Machine-learning estimates, not calculations

P42/mnm MnF2(100) on F-43m ErAuSn(110) | ML-predicted r2SCAN+rVV10 | work of separation 1.6 J/m²